Within ML-r2SCAN+rVV10, monolayer HfSe2 on ZrSiS is found to have a Wad (unrelaxed) of 0.27 J/m2.
Co(10-10)/GeS monolayer was studied in ML-r2SCAN+rVV10, where its Wad (unrelaxed) equals 2.93 J/m2.